Estimated by a model fitted to DFT

formula, space group, case, theory, result
cubic CeO2, -, single Y atom replacing Ce and one W atom in place of a host Ce atom side by side, ML-HSE06, complex binding energy for total charge +1 0.55 eV
wurtzite GaN, -, W-on-Ga substitution immediately neighbouring Be occupying one Ga site, ML-predicted HSE06, binding energy of the complex formed via Be_Ga(-1) + W_Ga(+2) → Be_Ga–W_Ga(+1) 1.04 eV
monoclinic ZrO2, P21/c, one H atom in an interstitial position as a nearest neighbour of one Sn atom in place of a host Zr atom, surrogate HSE06, binding energy in the neutral charge state 1.03 eV
C-type Sc2O3, -, Y at a Sc site next to a vacancy on the O site, ML-HSE06, "binding energy, neutral complex from neutral partners 0.1 eV"